At the ML-HSE06 + SOC level, In0.75Ga0.25As0.8125Sb0.1875/In0.9375Ga0.0625As on GaSb(110) (remark: this method failed a lab check) shows a hole barrier from the first layer into the second of 0.18 eV. According to ML-r2SCAN with HSE06 band edges, Si substituting for S (Si_{S}) in orthorhombic AGS (in the growth limit that most favours this defect) (remark: further charges may be stable) has a formation energy with Fermi level in mid gap of 2.96 eV. At the ML-r2SCAN+rVV10 level, rhombohedral Ba3H2O6Si2 (space group R-3m, #166) shows a hole mass of 3.09 m_e. According to ML-r2SCAN+rVV10, tetragonal PbSe5Sr4 (space group I4, #79) (remark: without LO-TO splitting) has a highest zone-center phonon frequency of 156 cm-1. According to ML-r2SCAN meta-GGA, a-Zr–Mo–Co (57 at.% Zr, 30 at.% Mo and 13 at.% Co) (remark: a learned potential made the glass) has a formation energy of 0.11 eV/atom. According to ML-r2SCAN meta-GGA, amorphous Fe52B29Co14Mo5 (remark: a learned potential made the glass; the modulus is about 15% above a fully relaxed glass's) has a Young's modulus of 200 GPa. At the ML-r2SCAN meta-GGA level, hexagonal Ca3Rh2Sn3 (space group P63/mmc, #194) shows a plasma frequency of 3.21 eV. According to ML-r2SCAN meta-GGA, the (10-10) face of hexagonal CeO2 (cerium(IV) oxide) (space group P-62m, #189) has an ionization energy of 6.25 eV. At the ML-r2SCAN+rVV10 level, amorphous Ti42Hf30Zr28 oxynitride with 14% N (remark: a learned potential made the glass) shows a density of 6.27 g/cm³. At the ML-r2SCAN+U level, hexagonal CoFe2GaIn3O10 (space group P63mc, #186) shows a bulk modulus of 183 GPa. According to ML-r2SCAN+D3, melt-quenched amorphous Ga–Si (41 at.% Ga and 59 at.% Si) (remark: a learned potential made the glass) has a formation energy of -0.51 eV/atom. At the ML-r2SCAN with HSE06's shift level, melt-quenched amorphous LaSe (atomic ratio La:Se = 20:80) (remark: a learned potential made the glass; this method failed a lab check) shows a predicted Tauc gap of 1.67 eV.